Neural-network predictions for real and hypothetical materials (not first-principles results)

[ML-HSE06 hybrid DFT] rhombohedral ordered In0.5Al0.5P in R3m, phosphorus antisite on the indium site (remark: further charges may be stable): (+/0) donor level above the valence band = 1.23 eV
[ML-HSE06 hybrid DFT] orthorhombic CaS4Sc2 in Pnma, substitutional zirconium impurity at the scandium site (remark: further charges may be stable): (+/0) donor level above the valence band = 2.06 eV
[ML-r²SCAN with HSE06 band edges] CaHfTi2O7 in Cmm2, Li on Ca's site (remark: further charges may be stable): (+/0) donor level above the valence band = 0.79 eV
[ML-HSE06 hybrid DFT] Cs3Ga3Te2S4 in P-1, Si on Ga's site (remark: further charges may be stable): (+/0) donor level above the valence band = 2.21 eV
[ML-r²SCAN with HSE06 band edges] Sr3Al2O6 in P21, O vacancy (remark: further charges may be stable): (+/0) donor level above the valence band = 3.60 eV
[ML-DD-RSH-CAM] Rb8B18Te9Se9 in P-1, Sr on Rb's site (remark: further charges may be stable): (+/0) donor level above the valence band = 2.74 eV
[ML-r²SCAN with HSE06 band edges] tetragonal Al2CoInS4 in I-42m, substitutional nickel impurity at the cobalt site (remark: further charges may be stable): (+/0) donor level above the valence band = 0.56 eV
[ML-r²SCAN with HSE06 band edges] monoclinic C14H16BrNO4 in P21, oxygen vacancy (remark: further charges may be stable): (+/0) donor level above the valence band = 0.44 eV
[ML-DD-RSH-CAM] bixbyite gallium oxide, oxygen interstitial (remark: further charges may be stable): (+/0) donor level above the valence band = 2.37 eV
[ML-r²SCAN with HSE06 band edges] Li5InO4 in P2/m, F on O's site (remark: further charges may be stable): (+/0) donor level above the valence band = 4.36 eV
[ML-HSE06 hybrid DFT] orthorhombic B2BaO6Zn2 in P212121, oxygen interstitial (remark: further charges may be stable): (+/0) donor level above the valence band = 0.76 eV
[ML-HSE06 hybrid DFT] monoclinic AlAmBa2O5 in P21, oxygen interstitial (remark: further charges may be stable): (+/0) donor level above the valence band = 0.16 eV
[ML-r²SCAN with HSE06 band edges] hexagonal yttrium indium oxide in P63cm, indium antisite on the yttrium site (remark: further charges may be stable): (+/0) donor level above the valence band = 0.62 eV
[ML-HSE06 hybrid DFT] BaTiF6 in R-3m, W on Ti's site (remark: further charges may be stable): (+/0) donor level above the valence band = 5.00 eV
[ML-HSE06 hybrid DFT] tetragonal silver tetrafluoroborate in I-4, substitutional selenium impurity at the fluorine site (remark: further charges may be stable): (+/0) donor level above the valence band = 1.69 eV
[ML-r²SCAN with HSE06 band edges] GeCO4 in P3121, Sb on Ge's site (remark: further charges may be stable): (+/0) donor level above the valence band = 3.70 eV
[ML-r²SCAN with HSE06 band edges] monoclinic As2BaGa2 in P2/m, substitutional tin impurity at the arsenic site (remark: further charges may be stable): (+/0) donor level above the valence band = 0.01 eV
[ML-HSE06 hybrid DFT] trigonal bismuth triiodide in P-31m, hydrogen interstitial (remark: further charges may be stable): (+/0) donor level above the valence band = 1.76 eV
[ML-HSE06 hybrid DFT] orthorhombic As6Ga4In2N6Zn in P212121, arsenic vacancy (remark: further charges may be stable): (+/0) donor level above the valence band = 0.64 eV
[ML-HSE06 hybrid DFT] tetragonal C12H20S6 in I41/a, substitutional phosphorus impurity at the carbon site (remark: further charges may be stable): (+/0) donor level above the valence band = 1.86 eV
[ML-DD-RSH-CAM] Dy3CuGeSe7 in P63, Hf on Dy's site (remark: further charges may be stable; 4f levels left out): (+/0) donor level above the valence band = 1.97 eV
[ML-r²SCAN with HSE06 band edges] cubic silicon nitride in Fd-3m, substitutional iron impurity at the silicon site (remark: further charges may be stable): (+/0) donor level above the valence band = 1.06 eV
[ML-HSE06 hybrid DFT] rhombohedral HgKN3O6 in R3, substitutional fluorine impurity at the oxygen site (remark: further charges may be stable): (+/0) donor level above the valence band = 1.04 eV
[ML-r²SCAN with HSE06 band edges] Hf7ZrO16 in P1, F on O's site (remark: further charges may be stable): (+/0) donor level above the valence band = 5.18 eV